Properties predicted by machine learning for known or invented materials (not simulated directly):

silver copper oxide (AgCu3O2) in R-3m, N(O) center, in the growth that favours it most
functional: ML-r²SCAN with HSE06 band edges
remark: further charges may be stable
defect formation energy E^f for a mid-gap Fermi level: 2.90 eV

barium tin niobium oxide (Ba6SnNb4O18) in R-3m, W(Nb) center, in the growth that favours it most
functional: ML-r²SCAN with HSE06 band edges
remark: further charges may be stable
defect formation energy E^f for a mid-gap Fermi level: -1.28 eV

ZnP2O6 in C2/c, C(O) center, in the growth that favours it most
functional: ML-r²SCAN with HSE06 band edges
remark: further charges may be stable
defect formation energy E^f for a mid-gap Fermi level: 3.91 eV

magnesium vanadium oxide (Mg3V2O8) in Cmce, Mo(V) center
functional: an ML model of the study of a defect (r²SCAN, against HSE06's band edges, with one trapped carrier's self-interaction removed)
remark: further charges may be stable
defect formation energy (DFE) with EF at the center of the band gap, under defect-favoring growth conditions: -0.60 eV

LiHgSeBr in Pmma, H(i) center
functional: an ML model of the study of a defect (r²SCAN, against HSE06's band edges)
remark: further charges may be stable
defect formation energy (DFE) with EF at the center of the band gap, under defect-favoring growth conditions: 1.46 eV

GaAsSe in Pnma, interstitial F
functional: an ML model of the study of a defect (r²SCAN+rVV10, against HSE06's band edges)
remark: further charges may be stable
defect formation energy (DFE) with EF at the center of the band gap, under defect-favoring growth conditions: 0.97 eV

KAl4O2N3 in P-4m2, O(i) center, in the growth that favours it most
functional: ML-r²SCAN+rVV10 with HSE06 band edges
remark: further charges may be stable
defect formation energy E^f for a mid-gap Fermi level: 3.55 eV

Sr4Hf3Ti4SnO20 in C2/c, interstitial H, in the growth that favours it most
functional: ML-r²SCAN with HSE06 band edges
remark: further charges may be stable
defect formation energy E^f for a mid-gap Fermi level: -0.11 eV

BaY2Si2O7F2 in P-1, V on Y's site, in the growth that favours it most
functional: ML-r²SCAN with HSE06 band edges
remark: further charges may be stable
defect formation energy E^f for a mid-gap Fermi level: 1.16 eV

AsC2 in C2/m, As(C) center
functional: an ML model of the study of a defect (r²SCAN+rVV10, against HSE06's band edges)
remark: further charges may be stable
defect formation energy (DFE) with EF at the center of the band gap, under defect-favoring growth conditions: 1.87 eV

ordered Mg0.5Hg0.5Te in I-42d, Na(Hg) center, in the growth that favours it most
functional: ML-r²SCAN+rVV10 with HSE06 band edges
remark: further charges may be stable
defect formation energy E^f for a mid-gap Fermi level: 0.55 eV

BeZnGe2As4 in I-4, S on As's site, in the growth that favours it most
functional: ML-r²SCAN with HSE06 band edges
remark: further charges may be stable
defect formation energy E^f for a mid-gap Fermi level: 1.79 eV